Estimates, from a fitted model

For each compound: ML-estimated bulk modulus [GPa]; ML-estimated hardness [GPa]
Mn1 O1 Te1 | 54 3.05
Br7 Ga2 K1 | 10.3 0.66
B4 Ba1 | 123 22.5
Br2Te | 13.2 0.75
V4B5 | 266 23.8
Mo3Ni5.21O1.79 | 252 7.8
Tm2Ru2O7 | 200 14.7
Pr2 Se7 Sn2 | 55 2.25
Fe7 Ir6 | 241 4.24
Ir0.64Ru0.36 | 336 3.00
MgGe2O5 | 166 10.8
Sm0.95Nd0.05 | 36.9 0.64
Cu1 H4 Li2 (P2_1/c, monoclinic) | 32.4 2.52
Ba2 O6 Os1 Pt1 (Fm-3m, cubic) | 146 7.5
Cu3S0.49N0.49O0.05 (Pm-3m, cubic) | 105 2.99
Ti3Si0.55Ge0.45C2 | 172 3.61